These calculated values have been blurred a little, so none is exact

A H atom at an interstitial site beside a Si_La substitution in hexagonal La2O3 (P-3m1) was studied in approximate HSE06, where its transition level above valence band (+2/0) equals 3.4 eV.
Within approximate HSE06, C on N's site next to Mg on Si's site in beta-Si3N4 (remark: C_N–Mg_Si can rearrange into a lower defect) is found to have a E(-1/-2) − E_VBM of 2.87 eV.
The C_O-N_O pair in β-Ga2O3 was studied in approximate HSE06, where its E(+3/+1) − E_VBM equals 2.17 eV.
Within approximate HSE06, the N_O-Sc_Zr complex in monoclinic ZrO2 is found to have a (+2/+1) level measured from the valence band maximum of 1.73 eV.
Within approximate HSE06, a vacancy on the Al site paired with a V_N vacancy in w-AlN is found to have a transition level above valence band (+2/+1) of 1.2 eV.
Within approximate HSE06, the nearest-neighbour pair of Cu at a site normally held by Ga and substitutional Sn on the Ga site in zinc-blende GaAs (F-43m) is found to have a ε(0/-1) referenced to the valence band edge of -0.3 eV.
Within approximate HSE06, Zr replacing an Y atom next to an extra, interstitial O atom in cubic Y2O3 (Ia-3) is found to have a -1/-2 ionization level above the VBM of 5.64 eV.
A nearest-neighbor pair of the oxygen vacancy and a titanium atom occupying a hafnium site in zircon-type HfSiO4 was studied in approximate HSE06, where its transition level above valence band (+2/+1) equals 2.89 eV.
Within approximate HSE06, a Mg_Ga substitution next to Zn on the Ga site in wurtzite GaN is found to have an energy of the 0/-1 transition above the valence band top of -0.01 eV.
Within approximate HSE06, the nearest-neighbour pair of a single N atom replacing O and Si substituting for Al in theta-Al2O3 is found to have a +1/0 level relative to the VBM of 1.22 eV.
Within approximate HSE06, the O vacancy directly beside substitutional In on the Zn site in wurtzite ZnO (P63mc) is found to have a location of ε(+3/+1) above the valence band edge of 0.71 eV.
Within approximate HSE06, C replacing a S atom next to O on the S site in molybdenite (MoS2) (P63/mmc) (remark: C_S–O_S(-1) has its parts in two layers; at or just beyond a band edge in HSE06) is found to have a position of the -1/-2 level above the VBM of 1.35 eV.
The Lu_Hf-Li_i complex in monoclinic HfO2 was studied in approximate HSE06 (remark: some electrons of Lu_Hf–Li_i(-1) may be the host's own), where its transition level above valence band (0/-1) equals 5.3 eV.
A complex of a C_N substitution and a V_B vacancy in cubic BN was studied in approximate HSE06 (remark: C_N–v_B can rearrange into a lower defect), where its 0/-1 charge-state transition energy above the VBM equals 2.18 eV.
Zr on the Si sublattice adjacent to the C_Si substitutional defect in low quartz (SiO2) was studied in approximate HSE06, where its E(+1/0) − E_VBM equals 1.31 eV.
Within approximate HSE06, Ta at a site normally held by Hf next to a vacancy on the Zr sublattice in Hf0.5Zr0.5O2 in hafnia's polar orthorhombic form, with Hf and Zr in alternate (001) planes (remark: Ta_Hf–v_Zr can rearrange into a lower defect) is found to have a transition level above valence band (-1/-3) of 1.63 eV.